Estimates from a network trained on simulations for real and hypothetical materials (not first-principles results)

formula  method  remark  n-type SBH [eV]
NiSb₂(110) (Pnnm) contact on BeO(112̄0) (P6₃mc)  ML-r²SCAN+rVV10 with HSE06 band edges  this method failed a lab check  5.4
Fm-3m Au(111) on Pnma CaSc2O4(100)  ML-r²SCAN+rVV10 with HSE06 band edges  this method failed a lab check  3.4
TiGe₂(001) (Fddd) contact on Ga₂O₃(0001) (R3̄c)  ML-r²SCAN+rVV10 with HSE06 band edges  this method failed a lab check  0.9
TmTl(100) (Pm3̄m) contact on GeSe(001) (Pnma)  ML-r²SCAN+rVV10 with HSE06 band edges  this method failed a lab check; 4f levels left out  0.7
ZrSiSe(001) (P4/nmm) contact on BaSe(100) (Fm3̄m)  ML-r²SCAN+rVV10 with HSE06 band edges  this method failed a lab check  2.3
BaAg₂(011) (Imma) contact on Ga₂O₃(100) (C2/m), lattice match 2  ML-r²SCAN+rVV10 with HSE06 band edges  this method failed a lab check  -0.1
Im-3m W(110) on F-43m BeS(100)  ML-r²SCAN+rVV10 with HSE06 band edges  this method failed a lab check  1.8
Pd₇Se₂(100) (P2₁/c) contact on CaCd₂P₂(101̄1) (P3̄m1), lattice match 3  ML-r²SCAN+rVV10 with HSE06 band edges  this method failed a lab check  1.0
NbN(100) (Fm3̄m) contact on AlN(112̄0) (P6₃mc), lattice match 2  ML-r²SCAN+rVV10 with HSE06 band edges  this method failed a lab check  2.7
NbN(100) (Fm3̄m) contact on RbLaS₂(101̄4) (R3̄m)  ML-r²SCAN+rVV10 with HSE06 band edges  this method failed a lab check  0.6
NiSi(111) (Pnma) contact on Cu₂GeSe₃(010) (Cc)  ML-r²SCAN+rVV10 with HSE06 band edges  this method failed a lab check  0.0
TiGa₃(112) (I4/mmm) contact on CaMoO₄(001) (I4₁/a)  ML-r²SCAN+rVV10 with HSE06 band edges  this method failed a lab check  0.5
Im-3m K(111) on R-3 La4Ti3O12(0001)  ML-r²SCAN+rVV10 with HSE06 band edges  this method failed a lab check  0.4
PtSn(101̄0) (P6₃/mmc) contact on Li₃Sb(111) (Fm3̄m)  ML-r²SCAN+rVV10 with HSE06 band edges  this method failed a lab check  0.9
TiH₂(112) (I4/mmm) contact on LiAlSi(100) (F4̄3m)  ML-r²SCAN+rVV10 with HSE06 band edges  this method failed a lab check  0.2
Na(110) (Im3̄m) contact on RbI(100) (Fm3̄m)  ML-r²SCAN+rVV10 with HSE06 band edges  this method failed a lab check  0.7
Sc₃InN(100) (Pm3̄m) contact on LiTa₃O₈(110) (C2/c)  ML-r²SCAN+rVV10 with HSE06 band edges  this method failed a lab check  0.4
TaO₂(110) (P4₂/mnm) contact on BaZnOS(110) (Cmcm), lattice match 2  ML-r²SCAN+rVV10 with HSE06 band edges  this method failed a lab check  1.3
Cr₃C(011) (Pnma) contact on K₂Se(110) (Fm3̄m)  ML-r²SCAN+rVV10 with HSE06 band edges  this method failed a lab check  0.3
Ni₂In₃(101̄0) (P3̄m1) contact on BiFeO₃(112̄0) (R3c)  ML-r²SCAN+rVV10 with HSE06 band edges  this method failed a lab check  1.1
HfMo₂(100) (Fd3̄m) contact on CuSbS₂(100) (Pnma)  ML-r²SCAN+rVV10 with HSE06 band edges  this method failed a lab check  0.7
Na(110) (Im3̄m) contact on HgCdTe₂(001) (P4̄m2) [zincblende (100)]  ML-r²SCAN+rVV10 with HSE06 band edges  this method failed a lab check  -0.5
Fm-3m Al(100) on P63/mmc YSF(0001)  ML-r²SCAN+rVV10 with HSE06 band edges  this method failed a lab check  0.5
P21/m ZrTe3(001) on P-6m2 InSe(0001)  ML-r²SCAN+rVV10 with HSE06 band edges  this method failed a lab check  0.5
Mg(101̄1) (P6₃/mmc) contact on SrSe(100) (Fm3̄m)  ML-r²SCAN+rVV10 with HSE06 band edges  this method failed a lab check  0.6
V₅Si₃(110) (I4/mcm) contact on YScO₃(001) (Pnma)  ML-r²SCAN+rVV10 with HSE06 band edges  this method failed a lab check  2.4
Ru(0001) (P6₃/mmc) contact on SrZnF₄(112) (I4₁/a)  ML-r²SCAN+rVV10 with HSE06 band edges  this method failed a lab check  2.5
LiPb(101̄1) (R3̄m) contact on CuInTe₂(110) (I4̄2d)  ML-r²SCAN+rVV10 with HSE06 band edges  this method failed a lab check  0.2
La₁₀Si₈O₃(101̄0) (P6/mmm) contact on RuSb₂(110) (Pnnm)  ML-r²SCAN+rVV10 with HSE06 band edges  this method failed a lab check  0.0
Mg(101̄1) (P6₃/mmc) contact on YGaP₂(100) (P4̄m2) [zincblende (110)]  ML-r²SCAN+rVV10 with HSE06 band edges  this method failed a lab check  0.3
CaAg(111) (Cmcm) contact on Gd₃NbO₇(010) (Cmcm)  ML-r²SCAN+rVV10 with HSE06 band edges  this method failed a lab check; 4f levels left out  0.6
Ta₂Se₃(101̄) (P2₁/m) contact on HfO₂(001) (P4₂/nmc), lattice match 2  ML-r²SCAN+rVV10 with HSE06 band edges  this method failed a lab check  1.9